Estimated by a model fitted to DFT

P42/n Zr3Ge(100) on Fd-3m Si(100) / ML-estimated r2SCAN+rVV10 (remark: this method failed a lab check: work of separation) / work of separation: 3.6 J/m²
RbLuS2(0001)/BaSe(100) / ML-estimated r2SCAN+rVV10 / work of separation: 0.2 J/m²
W(110)/O-terminated PtCoO2(0001) (delafossite type) stack / ML-estimated r2SCAN+rVV10 (remark: this method has passed no lab check, and failed one on pairs that react) / work of separation: 4.2 J/m²
P6/mmm ThNi2(0001) on Pm-3m YPt3(110) / ML-estimated r2SCAN+rVV10 / work of separation: 4.5 J/m²
La(111)/VB(111) (CrB type) stack / ML-estimated r2SCAN+rVV10 (remark: this method has passed no lab check, and failed one on pairs that react) / work of separation: 3 J/m²
P212121 BaSiO3(001) on F-43m InAs(110) / ML-estimated r2SCAN+rVV10 / work of separation: 0.4 J/m²
Pm-3n V3Si(100) on Pm-3m YZn(100) / ML-estimated r2SCAN+rVV10 / work of separation: 3 J/m²
OsP2(101)/AgBr(100) / ML-estimated r2SCAN+rVV10 / work of separation: 1 J/m²
Co2AlSi2(11-20)/La2SiO5(010) / ML-estimated r2SCAN+rVV10 (remark: this method failed a lab check: work of separation) / work of separation: 1.1 J/m²
MnIr(110)/CuBSe2(103) / ML-estimated r2SCAN+rVV10 (remark: this method failed a lab check: work of separation) / work of separation: 2.1 J/m²
PtCoO2(11-20)/PtSi(101) / ML-estimated r2SCAN+rVV10 / work of separation: 2.3 J/m²
F-43m SiC(110) on Ama2 Sr2GeSe4(010) / ML-estimated r2SCAN+rVV10 / work of separation: 1.1 J/m²
HfMo2(110)/B6As(10-11) / ML-estimated r2SCAN+rVV10 (remark: this method failed a lab check: work of separation) / work of separation: 4.6 J/m²
BaZnOS(010)/SnSe(010) [Cmcm] / ML-estimated r2SCAN+rVV10 / work of separation: 0.4 J/m²
I4/mmm Sr4P2O(001) on Fm-3m ThO2(111) / ML-estimated r2SCAN+rVV10 / work of separation: 0.7 J/m²
Ir3Si(110)/TlSe(100) / ML-estimated r2SCAN+rVV10 (remark: this method failed a lab check: work of separation) / work of separation: 2.6 J/m²
Nb4O5(100)/Ta(110) / ML-estimated r2SCAN+rVV10 / work of separation: 4.3 J/m²
PtAl(111)/SrF2(111) / ML-estimated r2SCAN+rVV10 (remark: this method failed a lab check: work of separation) / work of separation: 0.8 J/m²
Ti(10-11)/NaBr(100) / ML-estimated r2SCAN+rVV10 (remark: this method failed a lab check: work of separation) / work of separation: 0.5 J/m²
LaSb5O12(10-14)/MgTe2(110) / ML-estimated r2SCAN+rVV10 / work of separation: 1.4 J/m²
GaAs(100)/Si3Ge(210) [diamond structure (310)] / ML-estimated r2SCAN+rVV10 / work of separation: 1.9 J/m²
SnF3(110)/NaI(110) / ML-estimated r2SCAN+rVV10 / work of separation: 0.3 J/m²
Co2MnAl(100)/CaZrO3(010) / ML-estimated r2SCAN+rVV10 (remark: this method failed a lab check: work of separation) / work of separation: 2.1 J/m²
SmSI(0001)/Na2Se(111) / ML-estimated r2SCAN+rVV10 / work of separation: 0.3 J/m²